Rough figures, taken from calculations and perturbed at random.

As for diffusion of interstitial tin in garnet YAG (Ia-3d, doubly positive), the migration barrier (in all three dimensions) with approximate HSE06 comes out at 0.82 eV.
Note on a Mo3Ir/amorphous HfO2 gate stack (remark: a learned potential made the glass): unrelaxed work of separation with approximate r²SCAN is about 2.5 J/m².
The approximate HSE06 segregation energy (from the interior of AlN) for the AlN/GaN(0001) heterojunction with an interfacial Bi_N defect (2.85×10¹⁴ cm⁻²) is about -1.83 eV.
In this work, the upper bound on the migration barrier (within the (0 1 0) plane) for diffusion of interstitial iron in polar orthorhombic hafnium oxide (Pca2_1, net charge 0, unpaired electrons: 2) at the approximate r²SCAN level is about 2.4 eV.
